Surrogate-model predictions

When P6/mmm YCu5(11-21) on P63/mmc Ru(10-10) is calculated with ML-estimated r2SCAN+rVV10, the work of separation is 4 J/m². When tetragonal BST50(110) [perovskite (100)] on a tetragonal barium molybdate (001) substrate is calculated with ML-estimated r2SCAN+rVV10, the work of separation is 1.2 J/m². We ran ML-estimated r2SCAN+rVV10 on orthorhombic palladium tetrafluoride (100) on an orthorhombic zinc silicon nitride (010) substrate and found that its work of separation is 2.8 J/m². When Rh(001) on Sn-ended Zr2SnC(0001) (211 MAX structure) is calculated with ML-estimated r2SCAN+rVV10 (remark: this method has passed no lab check, and failed one on pairs that react), the work of separation is 4 J/m². We ran ML-estimated r2SCAN+rVV10 on c-BN(110) on a tetragonal hafnium oxide (100) substrate and found that its work of separation is 2.4 J/m². When P63/mmc Re(0001) on Fd-3m TiW(100) [bcc (100)] is calculated with ML-estimated r2SCAN+rVV10, the work of separation is 4.9 J/m². We ran ML-estimated r2SCAN+rVV10 on cadmium(0001) on top of strontium fluoride (110) (fluorite structure) (remark: this method failed a lab check: a work of adhesion's change between two substrates) and found that its work of separation is 0.3 J/m². When Pb(001) on HfO2(111) (baddeleyite structure) is calculated with ML-estimated r2SCAN+rVV10 (remark: this method failed a lab check: a work of adhesion's change between two substrates), the work of separation is 0.5 J/m². We ran ML-estimated r2SCAN+rVV10 on cubic BaNbO3(111) on a monoclinic ScAl3N4(010) [wurtzite (11-20)] substrate (remark: this method failed a lab check: work of separation) and found that its work of separation is 2.3 J/m². We ran ML-estimated r2SCAN+rVV10 on platinum(001) on top of TiO2-terminated barium titanate (001) (cubic perovskite structure) (remark: this method failed a lab check: a work of adhesion's change between two substrates) and found that its work of separation is 1.5 J/m². When Pnma Ni2Si(101) on P63/mmc C(0001) is calculated with ML-estimated r2SCAN+rVV10, the work of separation is 0.5 J/m². We ran ML-estimated r2SCAN+rVV10 on Pm-3m SrMg(100) on C2 Ni5Ge3(100) and found that its work of separation is 2.7 J/m². When I4/mcm Cr5B3(112) on Fm-3m YH2(111) is calculated with ML-estimated r2SCAN+rVV10, the work of separation is 2.7 J/m². When tetragonal VNi3(001) on a trigonal nickel ditelluride (0001) substrate is calculated with ML-estimated r2SCAN+rVV10, the work of separation is 2.4 J/m². We ran ML-estimated r2SCAN+rVV10 on P63/mmc Ho(10-10) on P4/mmm FePt(101) and found that its work of separation is 3.8 J/m². We ran ML-estimated r2SCAN+rVV10 on Pm-3m MgAg(110) on Pa-3 CuS2(110) and found that its work of separation is 1.9 J/m². We ran ML-estimated r2SCAN+rVV10 on fcc palladium(111) on a hexagonal potassium phosphide (10-10) substrate (remark: this method failed a lab check: work of separation) and found that its work of separation is 0.9 J/m². We ran ML-estimated r2SCAN+rVV10 on tetragonal zinc tin arsenide (110) on an orthorhombic barium zinc fluoride (010) substrate and found that its work of separation is 0.6 J/m². When I41/amd Mg2NF(100) on Fm-3m CaS(100) is calculated with ML-estimated r2SCAN+rVV10, the work of separation is 0.6 J/m². When Pnma NiGe(101) on I4/mmm CaO2(001) is calculated with ML-estimated r2SCAN+rVV10 (remark: this method failed a lab check: work of separation), the work of separation is 2.7 J/m². We ran ML-estimated r2SCAN+rVV10 on tetragonal tungsten disilicide (001) on a hexagonal LaZn5(11-21) substrate and found that its work of separation is 2.6 J/m². When fluorite-type mercuric fluoride (110) on a monoclinic Sb2AsS2(20-1) substrate is calculated with ML-estimated r2SCAN+rVV10, the work of separation is 0.8 J/m². We ran ML-estimated r2SCAN+rVV10 on cubic ZrIr3(111) on an orthorhombic barium germanate (001) substrate (remark: this method failed a lab check: work of separation) and found that its work of separation is 1.4 J/m². When fergusonite gadolinium niobate (110) on a cubic tin telluride (100) substrate is calculated with ML-estimated r2SCAN+rVV10, the work of separation is 0.5 J/m².